These calculated values have been blurred a little, so none is exact

Crystal, Space group, System, Functional, Transition level (0/-2) above Ev [eV]
monoclinic HfO2, P21/c, Sc on Hf's site next to Y on Hf's site, approximate hybrid DFT (HSE06), 1.44